the In0.8125Al0.1875As/In0.5Al0.125Ga0.375Sb interface on a (110) InAs substrate was studied in ML-HSE06 with spin–orbit coupling (remark: this method failed a lab check), where its electron barrier from the first layer into the second equals 0.78 eV.
the β-Al1.25In0.5Ga0.25O3/β-Ga2O3 interface on a (010) β-Al0.75Ga1.25O3 substrate was studied in an ML model of a dielectric-dependent hybrid with spin–orbit coupling (remark: this method failed a lab check), where its hole barrier from the first layer into the second equals -0.08 eV.
Within ML-DFT (r2SCAN), a (331)-oriented surface of Fe2O4Te in Fd-3m is found to have a surface energy of 0.40 J/m2.
Ni2(MoO4)3 in R-3 was studied in ML-r2SCAN+U, where its predicted band gap equals 0.92 eV.
Within ML-DFT (r2SCAN), CaF8PbZn2 in I-4 (remark: without LO-TO splitting) is found to have a highest zone-center phonon frequency of 452 cm-1.
Within ML-DFT (r2SCAN), a (110)-oriented surface of ordered Ge0.5Si0.5Ni in Imm2 is found to have a surface energy of 1.33 J/m2.
Within ML-r2SCAN+rVV10 with HSE06 band edges, the CoAl(110)/litharge-structured SnO(001) interface is found to have an electron barrier of -0.23 eV.
In6Pt27TaV2 in P4/mmm was studied in ML-DFT (PBEsol), where its phonon-limited resistivity at 300 K equals 37.5 μΩ cm.
LiNbO2(0001) [P63/mmc] deposited on Mg3NF3(100) [Pm-3m] was studied in ML-r2SCAN+rVV10 with HSE06 band edges, where its valence offset (film less substrate) equals 2.91 eV.
the Ni(111)/molybdenum disilicide-structured WSi2(001) interface was studied in ML-r2SCAN+rVV10 (remark: this method failed a lab check), where its work of separation equals 4.48 J/m².
Within ML-DFT (r2SCAN), amorphous Ge15Ga14S71 (remark: a learned potential made the glass) is found to have a static dielectric constant of 7.27.
Ag5CaCd6Rh3S14 in Pmn21 was studied in ML-DFT (r2SCAN), where its static dielectric constant equals 11.4.